Estimates for ideal, clean interfaces

When Pnma PtSi(100) on Pm-3m Ti3InN(100) is calculated with ML-r2SCAN+rVV10, the work of separation per unit area is 3.4 J/m2.

We ran ML-r2SCAN+rVV10 on a film of Ta2Se (001) (P4/nmm) on BaTiO3 (110) (P4mm) (remark: this method failed a lab check: work of separation) and found that its work of separation per unit area is 0.4 J/m2.